Properties predicted by machine learning for known or invented materials (not simulated directly)

Calculations on melt-quenched amorphous In0.57Zn0.39Sn0.04Ox with ML-r2SCAN+rVV10 (remark: a learned potential made the glass) yield a formation energy of -1.7 eV/atom. With ML-r2SCAN+rVV10, we obtain for amorphous Ni56Al35Li9 oxide (remark: a learned potential made the glass) a formation energy of -2.3 eV/atom.